# Output of a DFT surrogate for real and hypothetical materials (not simulated directly)

formula, space group, method, mh* [mₑ]
Cs2AgCl2F2, "Cmce, No. 64", ML-r2SCAN+rVV10, 2.86
Li2ZnGeSe4, "I-4, No. 82", ML-r2SCAN+rVV10, 0.82
zinc zirconium oxide (Zn2ZrO4), "Pbam, No. 55", ML-r2SCAN meta-GGA, 1.84
barium cerium copper sulfide (BaCeCuS3), "Cmcm, No. 63", ML-r2SCAN+rVV10, 20.9